Task: estimate the ML-r2SCAN+rVV10 with HSE06 band edges result for Se on Bi's site in LiBiSe2 (R-3m) (in the growth that favours it most) (remark: further charges may be stable).
Answer: ΔH_f (E_F = E_VBM + E_g/2) 1.13 eV

Task: estimate the ML-r2SCAN with HSE06 band edges result for the Al(Hf) defect in HfCa₂O₄ (Pbam) (in the growth environment that most promotes this defect) (remark: further charges may be stable).
Answer: ΔH_f (E_F = E_VBM + E_g/2) 0.71 eV

Q: What does ML-r2SCAN with HSE06 band edges give for Ge vacancy in MgGeAsP (Cc) (in the growth that favours it most) (remark: further charges may be stable)?
A: The ΔH_f (E_F = E_VBM + E_g/2) is 2.02 eV.

Task: estimate the ML-r2SCAN+rVV10 with HSE06 band edges result for Ta on S's site in Ba2TiTaS6 (P3121) (in the growth that favours it most) (remark: further charges may be stable).
Answer: ΔH_f (E_F = E_VBM + E_g/2) 3.34 eV

Task: estimate the ML-r2SCAN with HSE06 band edges result for interstitial O in HfGeO4 (I41md) (in the growth that favours it most) (remark: further charges may be stable).
Answer: ΔH_f (E_F = E_VBM + E_g/2) 3.26 eV

Q: What does an ML model of the study of a defect (r2SCAN, against HSE06's band edges) give for interstitial As in AlN (P63mc) (remark: further charges may be stable)?
A: The defect formation energy (DFE) with E_F at the center of the band gap, under defect-favoring growth conditions is 8.67 eV.

Task: estimate the ML-r2SCAN+rVV10 with HSE06 band edges result for the Y(Hg) defect in mercury selenide (HgSe) (P3₂21) (in the growth environment that most promotes this defect) (remark: further charges may be stable).
Answer: ΔH_f (E_F = E_VBM + E_g/2) 0.77 eV

Q: What does ML-r2SCAN+rVV10 with HSE06 band edges give for F on S's site in Li3Y2PuS6 (C2/m) (in the growth that favours it most) (remark: further charges may be stable)?
A: The ΔH_f (E_F = E_VBM + E_g/2) is 0.58 eV.

Task: estimate the ML-r2SCAN with HSE06 band edges result for the Y(Fe) defect in Fe₂AlY₄O₁₀ (P6₁) (in the growth environment that most promotes this defect) (remark: further charges may be stable).
Answer: ΔH_f (E_F = E_VBM + E_g/2) 1.56 eV

Q: What does ML-r2SCAN with HSE06 band edges give for Ba on K's site in KNb(PO4)2 (C2/c) (in the growth that favours it most) (remark: further charges may be stable)?
A: The ΔH_f (E_F = E_VBM + E_g/2) is -0.95 eV.

Task: estimate the ML-r2SCAN with HSE06 band edges result for the Hᵢ defect in ordered BeTe₀.₅Se₀.₅ (I4̄2d) (in the growth environment that most promotes this defect) (remark: further charges may be stable).
Answer: ΔH_f (E_F = E_VBM + E_g/2) 2.04 eV

Q: What does an ML model of the study of a defect (r2SCAN, against HSE06's band edges) give for interstitial Na in ZnGeO3 (R3c) (remark: further charges may be stable)?
A: The defect formation energy (DFE) with E_F at the center of the band gap, under defect-favoring growth conditions is 2.76 eV.

Q: What does ML-r2SCAN with HSE06 band edges give for the Sc(Sr) defect in HfSr₃F₁₀ (Cmcm) (in the growth environment that most promotes this defect) (remark: further charges may be stable)?
A: The ΔH_f (E_F = E_VBM + E_g/2) is -1.91 eV.

Task: estimate the ML model of the study of a defect (r2SCAN, against HSE06's band edges) result for the Hᵢ defect in cadmium telluride (CdTe) (P6₃mc) (remark: further charges may be stable).
Answer: defect formation energy (DFE) with E_F at the center of the band gap, under defect-favoring growth conditions 1.97 eV

Task: estimate the ML-r2SCAN with HSE06 band edges result for the Bi(Ti) defect in titanium dioxide (TiO₂) (P2₁/c) (in the growth environment that most promotes this defect) (remark: further charges may be stable).
Answer: ΔH_f (E_F = E_VBM + E_g/2) 2.49 eV

Q: What does ML-r2SCAN+rVV10 with HSE06 band edges give for the P(Si) defect in RaBaSiTe₂Se₂ (R3) (in the growth environment that most promotes this defect) (remark: further charges may be stable)?
A: The ΔH_f (E_F = E_VBM + E_g/2) is 1.08 eV.

Q: What does ML-r2SCAN with HSE06 band edges give for the Al(P) defect in ordered InAs₀.₂₅P₀.₇₅ (Pmn2₁) (in the growth environment that most promotes this defect) (remark: further charges may be stable)?
A: The ΔH_f (E_F = E_VBM + E_g/2) is 2.41 eV.

Task: estimate the ML-r2SCAN+rVV10 with HSE06 band edges result for the N(S) defect in WSnCu₆S₈ (F4̄3m) (in the growth environment that most promotes this defect) (remark: further charges may be stable).
Answer: ΔH_f (E_F = E_VBM + E_g/2) 2.22 eV

Task: estimate the ML-r2SCAN with HSE06 band edges result for the Al(Ti) defect in TiCu₂Se₃ (C2/m) (in the growth environment that most promotes this defect) (remark: further charges may be stable).
Answer: ΔH_f (E_F = E_VBM + E_g/2) 0.65 eV

Q: What does ML-r2SCAN with HSE06 band edges give for a cerium substitutional on gold in nickel gold sulfide (NiAu₄S₃) (P2, no. 3) (growth conditions giving the lowest defect formation energy) (remark: further charges may be stable)?
A: The ΔH_f (E_F = E_VBM + E_g/2) is 2.24 eV.

Q: What does ML-r2SCAN+rVV10 with HSE06 band edges give for Li on Mg's site in MgGeTe2 (R-3m) (in the growth that favours it most) (remark: further charges may be stable)?
A: The ΔH_f (E_F = E_VBM + E_g/2) is -0.45 eV.

Q: What does ML-r2SCAN with HSE06 band edges give for the Vac(F) defect in BaAsF₇ (P1̄) (in the growth environment that most promotes this defect) (remark: further charges may be stable)?
A: The ΔH_f (E_F = E_VBM + E_g/2) is 0.66 eV.

Task: estimate the ML-r2SCAN with HSE06 band edges result for the Vac(Al) defect in AlCu₂BO₄ (I4̄) (in the growth environment that most promotes this defect) (remark: further charges may be stable).
Answer: ΔH_f (E_F = E_VBM + E_g/2) 0.55 eV

Q: What does ML-r2SCAN with HSE06 band edges give for the Rb(Sr) defect in CuSrSbOSe₂ (P2₁/m) (in the growth environment that most promotes this defect) (remark: further charges may be stable)?
A: The ΔH_f (E_F = E_VBM + E_g/2) is 0.07 eV.